Machine-learning estimates for materials that may not exist (not simulated directly):

Q: What does ML-HSE give for a Br_{Se} center in CsAsSe₂ [Pbca] (remark: further charges may be stable)?
A: The (0/-) thermodynamic transition level above the valence band edge is 1.2 eV.

Task: estimate the ML-r2SCAN with HSE06 band edges result for a Nb_{Ti} center in Pb₅ZrTi₄O₁₅ [Cmm2] (remark: further charges may be stable).
Answer: (0/-) thermodynamic transition level above the valence band edge 3.2 eV

Task: estimate the ML-HSE result for a Cᵢ center in antifluorite Mg₂C (remark: further charges may be stable).
Answer: (0/-) thermodynamic transition level above the valence band edge 1.3 eV

Task: estimate the ML-HSE result for a V_{Pb} center in Pb₅Ta₄O₁₅ [P3̄m1] (remark: further charges may be stable).
Answer: (0/-) thermodynamic transition level above the valence band edge 0.4 eV

Q: What does ML-r2SCAN with HSE06 band edges give for an O_{As} center in MgAs₄ [P4₁2₁2] (remark: further charges may be stable)?
A: The (0/-) thermodynamic transition level above the valence band edge is 0.7 eV.

Q: What does ML-r2SCAN with HSE06 band edges give for P on O's site in Mg2ZnO3 [Cmc21] (remark: further charges may be stable)?
A: The (0/-) thermodynamic transition level above the valence band edge is 2.9 eV.

Task: estimate the ML-HSE result for a Ti_{V} center in YVO₄ [I4₁/amd] (remark: further charges may be stable).
Answer: (0/-) thermodynamic transition level above the valence band edge 1.0 eV

Task: estimate the ML-r2SCAN with HSE06 band edges result for Zn on As's site in SrZn2As2 [Pnma] (remark: further charges may be stable).
Answer: (0/-) thermodynamic transition level above the valence band edge 0.4 eV